Surrogate-model predictions for materials that may not exist (not simulated directly).

Fe<sub>4</sub>InPt<sub>3</sub> (R-3m) | ML-r2SCAN | longitudinal elastic wave velocity (v<sub>l</sub>): 4.3 km/s
Ag<sub>2</sub>V<sub>3</sub>Y<sub>3</sub> (Cmcm) | ML-r2SCAN | longitudinal elastic wave velocity (v<sub>l</sub>): 4.1 km/s